These calculated values have been blurred a little, so none is exact

Compound, Symmetry, Case, Functional, Result
monoclinic HfO2, P21/c, vacancy of O next to interstitial H, approximate HSE, binding energy (positive if they attract) (Fermi level at the conduction band's bottom) 0.64 eV
corundum (aluminum oxide), -, C–F defect pair (CO–FO), approximate HSE, binding energy (positive if they attract) (C_O(-1) + F_O(+1) → C_O–F_O(0)) 0.6 eV